Calculated results with some random noise added

| crystal | space group | case | functional | remark | result |
|---|---|---|---|---|---|
| tetragonal ZrO2 | P42/nmc, no. 137 | diffusion of the Y_Zr-V_Zr complex, tetragonal, net charge -5 | approximate r²SCAN | r2SCAN's barrier changed by -0.88 eV from the smaller supercell to the larger, so it may not be converged in the cell's size; The guest and the vacancy have formal charges of one sign, so they may repel, and be kept together only by the definition; With this defect the whole of the smaller supercell can distort from the tetragonal structure, and fall in r2SCAN by 0.9 eV; The lowest form's or the saddle's largest moves, in the smaller cell and then in HSE06, add up to over 0.8 Å, so HSE06's value is less sure | migration energy for two-dimensional diffusion in the (0 0 1) plane 3.4 eV |
| Ge | - | interstitial Li diffusion, singly positive | approximate HSE | - | 3D migration energy barrier E_m 0.59 eV |
| tetragonal SnO | P4/nmm, no. 129 | interstitial Sb diffusion, tetragonal, singly negative | approximate HSE | - | migration energy for two-dimensional diffusion in the (0 0 1) plane 0.26 eV |
| Si | Fd-3m | Br migration by the interstitial mechanism, diamond-cubic, charge +1 | approximate r²SCAN | The program warned of excitonic_instability at the lowest form or on the highest hop, so an electronic state may not be the lowest; At the highest saddle the closed shell isn't the lowest electronic state; If the spin changes on the way, to 2 unpaired electrons, the barrier in r2SCAN in the smaller cell could be as low as 1.60 eV | 3D migration energy barrier E_m 1.37 eV |